Estimated by a model fitted to DFT

estimated HSE06 gives P occupying one O site as a nearest neighbour of an extra Cl atom between lattice sites in hafnon (HfSiO4) (remark: shallow levels aren't counted) a +6/+4 thermodynamic level (from VBM) of 1.01 eV.

ML-HSE06 gives Zr on the Al site beside La at an Al site in wurtzite AlN (P63mc) a binding energy, neutral complex from neutral partners of 0.29 eV.

ML-HSE06 gives I migration by the vacancy mechanism in SiC (F-43m) (3C, on C's site, paired with a vacancy of C, charge +1) a diffusion barrier of 5.84 eV.

ML-predicted HSE06 predicts that a Na atom occupying an In site beside Al replacing a Zn atom in InGaZnO4 (P2/m) (an ordered alloy) has a binding energy when E_F lies at the conduction band's bottom of 0.74 eV.

estimated HSE06 predicts that the Na-on-Si substitution next to P occupying one Si site in alpha-quartz SiO2 (P3221) has an equilibrium binding energy at the valence band's top of -0.02 eV.

surrogate HSE06 predicts that Hf substituting for Al next to Se on the O site in theta-Al2O3 has a binding energy of the pair in charge state +3 of -0.93 eV.

surrogate r2SCAN predicts that I_Ge–V_Ge pair in charge state +1 in Ge (diamond-cubic) has a migration energy of 1.45 eV.

ML-HSE06 predicts that substitutional hafnium on the gallium sublattice next to hafnium in place of one gallium atom in beta-Ga2O3 (C2/m) has a binding energy with pair and constituents neutral of -0.32 eV.

ML-HSE06 predicts that chlorine in place of one oxygen atom paired with yttrium substituting for zinc in B4 ZnO has a binding energy (positive if they attract) (Fermi level at the valence band's top) of -0.66 eV.

estimated HSE06 gives the +6 state of Cr(i) in anatase TiO2 a migration barrier of 1.94 eV.

surrogate HSE06 gives substitutional Sc on the Hf sublattice beside substitutional B on the Hf sublattice in polar orthorhombic HfO2 a stabilization energy of the pair in B_Hf(-1) + Sc_Hf(-1) → B_Hf–Sc_Hf(-2) of 0.02 eV.

ML-HSE06 gives the P_Hf-P_Zr pair in Hf0.5Zr0.5O2 in hafnia's polar orthorhombic form, with Hf and Zr in alternate (001) planes (remark: shallow levels aren't counted) a -2/-4 charge-state transition energy above the VBM of 5.1 eV.

ML-estimated HSE06 predicts that Ca on Ge's site next to Sb on Ge's site in rutile GeO2 has a binding energy for all-neutral constituents of 3.38 eV.

ML-HSE06 gives a nearest-neighbor pair of interstitial nickel and a beryllium atom at an interstitial site in cubic BN a charge-conserving binding energy for Be_i(+2) + Ni_i(+1) → Be_i–Ni_i(+3) of -1.33 eV.

surrogate r2SCAN predicts that the -1 state of Li on Ga moving with a neighbouring V_Ga in zinc-blende GaSb has a migration energy of 1.48 eV.

ML-predicted HSE06 gives the F_P-Ti_Ga complex in zinc-blende GaP (F-43m) a binding energy (attraction positive) for F_P(0) + Ti_Ga(-1) → F_P–Ti_Ga(-1) of 1.06 eV.